formula  symmetry  case  theory  remark  result
SrCaS2  I41/amd  -  ML-DFT-r2SCAN  -  electron band mass 0.43 m₀
In0.1875Ga0.8125As0.3125Sb0.6875/CdSe heterojunction on a (110) InAs substrate  -  -  ML-HSE06 with spin–orbit coupling  this method failed a lab check  CBO (CdSe relative to In0.1875Ga0.8125As0.3125Sb0.6875) -0.25 eV
Mg3(AsO4)2  P21/c, #14  (1 0 -4) slab, from the bulk band edges  ML-DFT-r2SCAN  -  E_vac − E_VBM 8.22 eV
KIBr  C2/m, #12  -  ML-r2SCAN+rVV10  -  electron band mass 1.31 m₀
Zr3Pd gate on ZrO2  -  -  ML-DFT-r2SCAN  a learned potential made the glass; this method failed a lab check  EWF 3.70 eV
CaPdGa3  Cmcm  (011) surface  ML-DFT-r2SCAN  -  specific surface energy 1.03 J m-2
BeCo on AlGaN2(0001)  -  -  ML-r2SCAN with HSE06 band edges  this method failed a lab check  electron injection barrier 1.66 eV
La43Ga7Sn17Ru  I-4m2, #119  -  ML-DFT-r2SCAN  -  plasma energy 1.19 eV
SrHfO3/NaTa0.5Sb0.5O3 heterojunction on a (001) CaSnO3 substrate  -  -  an ML model of a dielectric-dependent hybrid with spin–orbit coupling  this method failed a lab check  CBO (NaTa0.5Sb0.5O3 relative to SrHfO3) -1.39 eV
Ba2Sn3O8  C2/m  -  ML-r2SCAN+U+rVV10  -  E_form -2.36 eV/atom
ScF3  P-3c1, #165  Mn_Sc center  ML-DD-RSH-CAM  further charges may be stable  charge-state transition level (-1/0) referenced to the VBM 6.52 eV
BSb  Fm-3m  (111) surface  ML-DFT-r2SCAN  -  specific surface energy 0.26 J m-2
Pnma NiSi(001) on R3m BaTiO3(11-20)  -  -  ML-r2SCAN+rVV10  this method failed a lab check  work of separation 1.63 J m-2
Tl (10-10)/BiOBr monolayer junction  -  -  ML-r2SCAN+rVV10 with HSE06 band edges  this method failed a lab check  electron injection barrier -0.48 eV
NiSi(PO4)2  C2/m, #12  (1 1 -2) slab, from the bulk band edges  ML-DFT-HSE06  -  E_vac − E_VBM 9.39 eV
CdGeAs2  I-42d, #122  cadmium vacancy hopping, ion charge: 2, path: the easiest  ML-r2SCAN on a learned potential's paths  -  migration energy ΔEm 1.10 eV
NiAs  Pm-3m, #221  -  ML-PBEsol with spin–orbit coupling  -  electron-phonon resistivity at 300 K 25.0 uOhm cm
Fd-3m ZnGa2O4(100) on P63/mmc InGaO3(11-20)  -  -  ML-r2SCAN+rVV10 with HSE06 band edges  -  VBO (ZnGa2O4 relative to InGaO3) -0.51 eV
Ti3Pt5 on GaN (10-10)  -  -  ML-r2SCAN with HSE06 band edges  this method failed a lab check  electron injection barrier 0.71 eV
ScIn3 on Cd2SeTe (001)  -  -  ML-DFT-r2SCAN  -  specific interface energy γi -0.21 J m-2
Cd (0001) coating on Ta2B (101)  -  -  ML-r2SCAN+rVV10  this method failed a lab check  work of separation 2.63 J m-2
HfZrInC  P-3m1, #164  (0001) slab  ML-RPBE  -  N adsorption energy (RPBE) -2.35 eV
amorphous N55Si35Hf10 oxide  -  -  ML-r2SCAN+rVV10  a learned potential made the glass  ρ 3.51 g/cm³
Cu9O2(NO4)4(OH)2  P-1  (01-1) surface, from the bulk band edges  ML-DFT-r2SCAN  -  E_vac − E_VBM 6.53 eV
TaC (100)/arsenene monolayer junction  -  -  ML-r2SCAN+rVV10 with HSE06 band edges  this method failed a lab check  electron injection barrier 0.29 eV
Ba2Mg(OH)6  P21/c, #14  -  ML-DFT-r2SCAN  -  estimated Eg 5.18 eV
Ga2Cu2SiMo2O12  Cc, #9  -  ML-r2SCAN+U  -  bulk modulus 141 GPa
Bi3Te4Br  C2/m, #12  (1 0 0) slab  ML-DFT-r2SCAN  -  E_vac − E_VBM 5.69 eV
SrSn2As2 (0001) (R-3m) on MoO3 (100) (Pnma)  -  -  ML-r2SCAN+rVV10 with HSE06 band edges  this method failed a lab check  electron injection barrier 0.27 eV
MgGa2GeN4  I-42m, #121  -  ML-DFT-r2SCAN  -  electron band mass 0.219 m₀
Zr3TaN4  R-3m, #166  (0001) slab  ML-RPBE  -  N adsorption energy (RPBE) -0.80 eV
Rh2Ir7Pt  P-1  -  ML-DFT-r2SCAN  -  shear modulus of elasticity 197 GPa